Surrogate-model predictions

4H-SiC, vacancy left by a missing Si atom immediately neighbouring the Nb-on-Si substitution by ML-predicted HSE06 → neutral binding energy 1.8 eV
α-quartz SiO2 [P3221], Ga_O substitutional defect paired with the Na_i defect at nearest-neighbour distance by ML-HSE06 → binding energy (positive if they attract) (Ga_O(+3) + Na_i(+1) → Ga_O–Na_i(+4)) -1.54 eV
baddeleyite-type HfO2, substitutional Mg on the Hf sublattice beside Ag replacing a Hf atom by ML-estimated HSE06 → binding energy of the pair in charge state -1 1.06 eV
monoclinic ZrO2, B_Zr-Mg_Zr pair by ML-estimated HSE06 → binding energy (positive if they attract) (B_Zr(-1) + Mg_Zr(-2) → B_Zr–Mg_Zr(-3)) 0.05 eV
tetragonal SrTiO3, Ag_Sr-Mn_Ti pair by ML-HSE06 → binding energy of the neutral pair 0.28 eV
α-Al2O3, nearest-neighbour configuration of the B-on-Al substitution and the Mg_Al substitutional defect by ML-HSE06 → binding energy, neutral complex from neutral partners 0.98 eV
monoclinic Ga2O3, nearest-neighbour pair of the Se-on-O substitution and one As atom in place of a host O atom by ML-HSE06 → charge-conserving binding energy for As_O(0) + Se_O(0) → As_O–Se_O(0) 0.46 eV
wurtzite AlN, Sn_Al substitutional defect next to Fe at a site normally held by Al by ML-estimated HSE06 → binding energy of the pair in charge state 0 0.65 eV
In0.5Ga0.5As, with In and Ga in alternate (001) planes (the real alloy is mostly random), Mg replacing an In atom beside Fe at a Ga site by surrogate HSE06 → binding energy when E_F lies at the valence band's top 0.17 eV
Hf0.5Zr0.5O2 in hafnia's polar orthorhombic form, with Hf and Zr in alternate (001) planes, interstitial O atom directly beside substitutional Sc on the Zr site by ML-predicted HSE06 → fixed-charge binding energy (q = -1) 0.25 eV
diamond cubic Si, complex of F substituting for Si and the Cr interstitial at nearest-neighbour separation by ML-HSE06 → binding energy at E_F = the conduction band's bottom 2.03 eV
α-GaN, complex of a vacancy on the gallium site and a Be_i interstitial by estimated HSE06 → binding energy when E_F lies at the conduction band's bottom 5.42 eV